Surrogate-model predictions

Crystal  Functional  Remark  Result
TaMoN(001) (P4/nmm)/TaAs2(20-1) (C2/m) stack  estimated r2SCAN+rVV10  -  work of interfacial separation 1.6 J m⁻²
Ni2In3(0001) (P-3m1)/PbTi3O7(001) (P2_1/m) stack  estimated r2SCAN+rVV10  this method failed a lab check: work of separation  work of interfacial separation 0.9 J m⁻²
Fe(110) (Im-3m)/CdSe(110) (F-43m) stack  estimated r2SCAN+rVV10  this method failed a lab check: work of separation  work of interfacial separation 1.7 J m⁻²
Pd3Sn(100) (Pm-3m)/InGaN2(010) (Pmc2_1) [wurtzite (10-10)] stack  estimated r2SCAN+rVV10  this method failed a lab check: work of separation  work of interfacial separation 2.5 J m⁻²
interface between Hf(0001) and K2NiF4-type Sr2TiO4(001)  estimated r2SCAN+rVV10  this method failed a lab check: a work of adhesion's change between two substrates  work of separation (WoS) 1.7 J m⁻²
Zn(0001) on BN(0001) (layered boron nitride structure)  estimated r2SCAN+rVV10  this method failed its lab check  work of separation (WoS) 0.3 J m⁻²
W(100) (Im-3m)/Cu2SnTe3(101) (Imm2) stack  estimated r2SCAN+rVV10  -  work of interfacial separation 3 J m⁻²
interface between Pb(111) and rhenium diboride-type ReB2(11−20)  estimated r2SCAN+rVV10  this method has passed no lab check, and failed one on pairs that react  work of separation (WoS) 2.1 J m⁻²
interface between Al(111) and lithium niobate-type LiNbO3(11−20)  estimated r2SCAN+rVV10  this method failed a lab check: a work of adhesion's change between two substrates  work of separation (WoS) 1.3 J m⁻²
ZnF2(101) (P4_2/mnm)/ScCl3(0001) (R-3) stack  estimated r2SCAN+rVV10  -  work of interfacial separation 0.2 J m⁻²
Pmn21 Ag3PS4(010) on R-3m NaHoS2(0001)  estimated r2SCAN+rVV10  -  work of interfacial separation 0.4 J m⁻²
P-3m1 MgI2(01-11) on P-62m SrP(10-10)  estimated r2SCAN+rVV10  -  work of interfacial separation 1 J m⁻²
Nb4AlC3(0001) (P6_3/mmc)/CaMg2N2(10-11) (P-3m1) stack  estimated r2SCAN+rVV10  this method failed a lab check: work of separation  work of interfacial separation 1.3 J m⁻²
Sr(0001) (P6_3/mmc)/TiAl3(101) (I4/mmm) stack  estimated r2SCAN+rVV10  -  work of interfacial separation 1.9 J m⁻²
LiCoO2(10-14) (R-3m)/HfPdSn(100) (F-43m) stack  estimated r2SCAN+rVV10  -  work of interfacial separation 1.5 J m⁻²
BaSiN2(010) (Cmce)/Zn2PN3(100) (Cmc2_1) stack  estimated r2SCAN+rVV10  -  work of interfacial separation 0.6 J m⁻²